LaNi2In5 (Immm) / ML-r²SCAN / net magnetic moment μ: 0.000 μ_B/atom
MgZnGe2As4 (I-4) / ML-r²SCAN / net magnetic moment μ: 0.000 μ_B/atom